Approximate values from a learned model for possibly hypothetical materials:

formula, theory, remark, electron barrier from the first layer into the second [eV]
In0.375Al0.625N/Al0.8125Ga0.1875N on GaN(0001), ML-HSE06 + spin-orbit coupling, this method failed a lab check, 1.44